Rough figures, taken from calculations and perturbed at random.

With the approximate r2SCAN+rVV10 functional, the ideal work of separation (W<sub>sep</sub>) for a Pt<sub>3</sub>Sn(111) coating on GeO<sub>2</sub>(101) (rutile type) (remark: this method failed a lab check: a work of adhesion's change between two substrates) works out to 1.08 J m-2.
Using approximate r2SCAN+rVV10, we find that the ideal work of separation (W<sub>sep</sub>) for a CuZn(110) coating on rock salt-structured MgO(110) (remark: this method failed a lab check: a work of adhesion's change between two substrates) is about 0.99 J m-2.
Property: ideal work of separation (W<sub>sep</sub>); system: a Pt(111) coating on orthorhombic perovskite-structured CaTiO<sub>3</sub>(001) (remark: this method failed a lab check: a work of adhesion's change between two substrates); approximate r2SCAN+rVV10 value: 1.4 J m-2.
If approximate r2SCAN+rVV10 is used for a Ni(001) coating on orthorhombic perovskite-structured SrHfO<sub>3</sub>(001) (remark: this method failed a lab check: a work of adhesion's change between two substrates), the resulting ideal work of separation (W<sub>sep</sub>) is 1.70 J m-2.
The predicted separation work for the hexagonal C(0001)/YPt<sub>3</sub>(111) interface, using approximate r2SCAN+rVV10, is 0.51 J m-2.
For a Ni(111) coating on TiO<sub>2</sub>(101) (anatase type) (remark: this method failed a lab check: a work of adhesion's change between two substrates), the approximate r2SCAN+rVV10 ideal work of separation (W<sub>sep</sub>) is 1.41 J m-2.
Approximate r2SCAN+rVV10 predicts the separation work for the Pt<sub>2</sub>Si(100)/Ba<sub>2</sub>ZnN<sub>2</sub>(001) interface (remark: this method failed a lab check: work of separation) to be 1.26 J m-2.
Within the approximate r2SCAN+rVV10 approximation, the separation work for P-6m2 MoC(11-20) on Pna21 MgSiN2(100) (remark: this method failed a lab check: work of separation) takes the value 3.0 J m-2.
